- CaS(100)/CsN3(110) heterojunction: ML-r2SCAN+rVV10 with HSE06 band edges valence offset (film less substrate) 1.1 eV
- InF3(01-12)/Cu2ZnGeTe4(001) heterojunction: ML-r2SCAN+rVV10 with HSE06 band edges valence offset (film less substrate) -5.5 eV
- F-43m GaN(100) on P213 FeSi(100), fit 3: ML-r2SCAN+rVV10 with HSE06 band edges valence offset (film less substrate) -1.2 eV
- OsAl2(001)/Bi2O3(010) heterojunction: ML-r2SCAN+rVV10 with HSE06 band edges valence offset (film less substrate) 1.7 eV